# Estimates from a network trained on simulations

Task: estimate the ML-r²SCAN+rVV10 result for a-Mg–Ge–Sb (55 at.% Mg, 28 at.% Ge and 17 at.% Sb) (remark: a learned potential made the glass).
Answer: energy of formation from the elements -0.10 eV/atom

Task: estimate the ML-r²SCAN+rVV10 result for Sr4B12C4O25 (I4mm).
Answer: bulk elastic modulus 72 GPa

Task: estimate the ML-r2SCAN result for a film of Cu₃Pb on amorphous HfSiO₄ (remark: a learned potential made the glass).
Answer: rigid work of separation 0.22 J/m2

Task: estimate the ML-r²SCAN+rVV10 with HSE06 band edges result for the Si₃N₄(101̄0) (β-silicon nitride type)/Ce(001) interface.
Answer: Ec − EF at the interface 2.97 eV